# Predictions of a model fitted to DFT for materials that may not exist

Q: What does ML-r2SCAN+rVV10 with HSE06 band edges give for interstitial H in CdSnSbP in Cc (remark: further charges may be stable)?
A: The (1+/0) charge transition level above the VBM is 0.55 eV.

Task: estimate the ML-r2SCAN+rVV10 with HSE06 band edges result for interstitial H in bismuth copper sulfide (Bi₃CuS₅) in C2/m (remark: further charges may be stable).
Answer: (1+/0) charge transition level above the VBM 0.90 eV

Task: estimate the ML-HSE06 result for substitutional P on the As site in potassium indium arsenide (KInAs₄) in Pnma (remark: further charges may be stable).
Answer: (1+/0) charge transition level above the VBM 0.01 eV

Task: estimate the ML-HSE06 result for substitutional Zn on the In site in indium selenide (In₂Se₃) in Pnma (remark: further charges may be stable).
Answer: (1+/0) charge transition level above the VBM 0.30 eV

Q: What does ML-r2SCAN+rVV10 with HSE06 band edges give for substitutional Ca on the Ag site in AgIn₃P₂Se₂ in P-4m2 (remark: further charges may be stable)?
A: The (1+/0) charge transition level above the VBM is 0.90 eV.

Q: What does ML-HSE06 give for substitutional Ho on the Ca site in Ca₂BrCl₃ in R-3m (remark: further charges may be stable; 4f levels left out)?
A: The (1+/0) charge transition level above the VBM is 5.37 eV.

Task: estimate the ML-r2SCAN with HSE06 band edges result for Hg on Nb's site in Nb2Hg3Se8 in Pbam (remark: further charges may be stable).
Answer: (1+/0) charge transition level above the VBM 0.43 eV

Q: What does ML-r2SCAN with HSE06 band edges give for substitutional Ni on the Si site in SiS₂ in I-42d (remark: further charges may be stable)?
A: The (1+/0) charge transition level above the VBM is 0.56 eV.

Q: What does ML-HSE06 give for substitutional N on the Te site in In₂GeTe₄ in Cmc2₁ (remark: further charges may be stable)?
A: The (1+/0) charge transition level above the VBM is 0.06 eV.

Q: What does ML-HSE06 give for a Te-on-Zn antisite in Zn₂TeS in I-42d (remark: further charges may be stable)?
A: The (1+/0) charge transition level above the VBM is 0.83 eV.

Task: estimate the ML-DD-RSH-CAM result for a P vacancy defect in Cs₄Ti₂Sb₃P in Ibam (remark: further charges may be stable).
Answer: (1+/0) charge transition level above the VBM 0.88 eV

Q: What does ML-HSE06 give for a Se-on-Cd antisite in cadmium beryllium selenide (Cd₄BeSe₅) in I-4 (remark: further charges may be stable)?
A: The (1+/0) charge transition level above the VBM is 0.48 eV.